Machine-learning estimates, not calculations

Within surrogate HSE06, the Al_Si-Sn_C complex in 4H-SiC (P63mc) is found to have a binding energy (attraction positive) for Al_Si(-1) + Sn_C(+1) → Al_Si–Sn_C(0) of 0.86 eV.
A single Sc atom replacing Hf immediately neighbouring the Ni interstitial in monoclinic HfO2 was studied in surrogate HSE06 (remark: shallow levels aren't counted), where its ε(+1/0) referenced to the valence band edge equals 2.53 eV.
The nearest-neighbour configuration of In substituting for Al and N at a site normally held by O in α-Al2O3 was studied in ML-predicted HSE06, where its binding energy (positive if they attract) (between neutral defects) equals 0.15 eV.